Y2Pt4ZnSn3 (P-4m2, No. 115) was studied in ML-r2SCAN meta-GGA, where its worst-axis ρ0λ equals 31.2 ×10⁻¹⁶ Ω m².
La3Hf18Ga9Ge2Ir3Rh (Cmcm) was studied in ML-r2SCAN meta-GGA, where its worst-axis ρ0λ equals 68 ×10⁻¹⁶ Ω m².
TaAlTe5 (Cmcm, No. 63) was studied in ML-r2SCAN+rVV10, where its worst-axis ρ0λ equals 269 ×10⁻¹⁶ Ω m².
Within ML-r2SCAN meta-GGA, LuOsPd (Pnma) is found to have a worst-axis ρ0λ of 27.4 ×10⁻¹⁶ Ω m².